| crystal | space group | case | method | remark | result |
|---|---|---|---|---|---|
| calciotantite (CaTa₄O₁₁) | - | vacancy-mediated Ca self-diffusion, ion charge: 2, path: the easiest | ML-r2SCAN on a learned potential's paths | - | migration energy 1.90 eV |
| Bi2O2(SeO4) | Ccce | neutral O vacancy, O-rich | ML-r2SCAN meta-GGA | - | energy of formation 1.17 eV |
| La₆Sn₁₃RhO₃₇ | P1 | - | ML-PBEsol+U | - | static εr 16.2 |
| Nd₂ScInS₆ | R3 | - | ML-r2SCAN meta-GGA | - | ε∞ 7.06 |
| Sc₃CuPdPt₅ | P2₁/c | - | ML-r2SCAN meta-GGA | - | unscreened plasma frequency 3.83 eV |
| film of CrW on amorphous Al₂O₃ | - | - | ML-r2SCAN meta-GGA | a learned potential made the glass | unrelaxed interfacial separation energy per unit area 2.53 J/m² |
| β-Al1.25Ga0.75O3/β-Al0.75In0.5Ga0.75O3 on β-Al1.25Ga0.75O3(−201) | - | - | an ML model of a dielectric-dependent hybrid + spin-orbit coupling | this method failed a lab check | conduction-band offset (β-Al₀.₇₅In₀.₅Ga₀.₇₅O₃ minus β-Al₁.₂₅Ga₀.₇₅O₃) -1.07 eV |
| MgGe₂Te₃MoO₁₆ | Cm | - | ML-DD-r2SCANH with spin-orbit coupling | - | predicted bandgap 3.64 eV |
| ScCo2Ni9 | P4/mmm | - | ML-HSE06 hybrid DFT | - | predicted bandgap 0.00 eV |
| Ir₄NiB₆ | P3m1 | - | ML-r2SCAN meta-GGA | - | intrinsic resistivity at 300 K 30.2 uOhm cm |
| Rh(111) on SnO(001) (litharge structure) | - | - | ML-r2SCAN+rVV10 with HSE06 band edges | - | Schottky barrier to the conduction band -0.06 eV |
| interface of Si₁₋ₓGeₓ (x = 0.0625) with In₀.₂₅Al₀.₃₁₂₅Ga₀.₄₃₇₅As₀.₃₇₅P₀.₆₂₅, coherently strained to (110)-oriented Ge | - | - | ML-HSE06 + spin-orbit coupling | this method failed a lab check | conduction-band offset (In₀.₂₅Al₀.₃₁₂₅Ga₀.₄₃₇₅As₀.₃₇₅P₀.₆₂₅ minus Si₀.₉₃₇₅Ge₀.₀₆₂₅) 0.64 eV |
| non-crystalline Hf₀.₇₂Si₀.₁₅Zr₀.₁₃O₁.₄₃N₀.₃₈ | - | - | ML-r2SCAN+rVV10 | a learned potential made the glass | E_form -3.15 eV/atom |
| Ga₄HfO₈ | C2/m | - | ML-r2SCANh | - | ε∞ 3.52 |
| P-3m1 Ta2C(0001) on R-3m RbNdO2(0001) | - | - | ML-r2SCAN+rVV10 with HSE06 band edges | this method failed a lab check; 4f levels left out | Schottky barrier to the conduction band 4.14 eV |
| tetragonal PrOBr (001)/α-B₆O (01-12) heterostructure | - | - | ML-r2SCAN+rVV10 with HSE06 band edges | 4f levels left out | valence-band offset (PrOBr minus B₆O) -1.94 eV |
| Fe (110)/corundum-type In₂O₃ (01−12) | - | - | ML-r2SCAN+rVV10 with HSE06 band edges | - | Schottky barrier to the conduction band -0.47 eV |
| interface of In₀.₂₅Al₀.₃₁₂₅Ga₀.₄₃₇₅As₀.₆₈₇₅Sb₀.₃₁₂₅ with InP, coherently strained to (001)-oriented InP | - | - | ML-HSE06 + spin-orbit coupling | this method failed a lab check | valence-band offset (In₀.₂₅Al₀.₃₁₂₅Ga₀.₄₃₇₅As₀.₆₈₇₅Sb₀.₃₁₂₅ minus InP) 0.63 eV |
| BaSr₂Sb₂(10-11) slab | P-3m1 | from the bulk band edges | ML-r2SCAN+rVV10 | - | VBM depth below vacuum 3.40 eV |
| CaTeS₄(0001) slab | P-3m1 | - | ML-r2SCAN+rVV10 | - | specific surface energy 0.13 J/m² |
| 6H-SiC (0001) with a TiGa₃ overlayer | - | - | ML-r2SCAN with HSE06 band edges | this method failed a lab check | Schottky barrier to the conduction band 0.97 eV |
| ErBiO₃ | R3c | - | ML-r2SCANh | - | ε∞ 4.62 |
| ML MoSe₂ in contact with IrTe₂ | - | - | ML-r2SCAN+rVV10 with HSE06 band edges | this method failed a lab check | Schottky barrier to the conduction band 0.98 eV |
| ML MoSe₂ in contact with VTe₂ | - | - | ML-r2SCAN+rVV10 with HSE06 band edges | this method failed a lab check | Schottky barrier to the conduction band 1.03 eV |
| Ca₃Y₂F₁₂ | P1 | - | ML-r2SCAN meta-GGA | - | mh 13.6 m0 |
| LuMo₇S₁₆(001) slab | R3m | - | ML-r2SCAN+rVV10 | - | specific surface energy 0.21 J/m² |
| KNd2NbO6 | C2/m | interstitial O | ML-HSE06 hybrid DFT | further charges may be stable; 4f levels left out | E(+/0) - E_VBM 0.88 eV |
| Ba2ZnGe2O7 | P-421m | - | ML-r2SCAN meta-GGA | - | static εr 9.0 |
| GaN (000-1) with a CoP overlayer | - | - | ML-r2SCAN with HSE06 band edges | this method failed a lab check | Schottky barrier to the conduction band 0.10 eV |
| Ca2Zr2ScAgPd | Pmma | - | ML-r2SCAN meta-GGA | - | unscreened plasma frequency 2.51 eV |
| In0.0625Al0.9375As/Al0.25Ga0.75As0.4375P0.5625 on GaAs(110) | - | - | ML-HSE06 + spin-orbit coupling | this method failed a lab check | valence-band offset (In₀.₀₆₂₅Al₀.₉₃₇₅As minus Al₀.₂₅Ga₀.₇₅As₀.₄₃₇₅P₀.₅₆₂₅) -0.16 eV |
| Os (0001)/Ti-terminated Ti₃AlC₂ (0001) | - | - | ML-r2SCAN+rVV10 | this method failed a lab check | W_sep 5.91 J/m² |